Predictions of a model fitted to DFT for materials that may not exist (not simulated directly)

With ML-DFT (r2SCAN), we obtain for Ag₂GeSeS₂ [Cmc2₁] a high-frequency dielectric constant ε∞ of 7.85.

With ML-hybrid DFT (HSE06), we obtain for Ge₂Ti₃O₈ [C2/m] a high-frequency dielectric constant ε∞ of 5.12.

With ML-r2SCAN and r2SCAN+rVV10, we obtain for Lu₆I₂Br₁₅Cl [P1] a high-frequency dielectric constant ε∞ of 3.33.

Calculations on Li₂MgSiSe₄ [C2] with ML-DFT (r2SCAN) yield an ε_elec from r2SCAN of 4.58.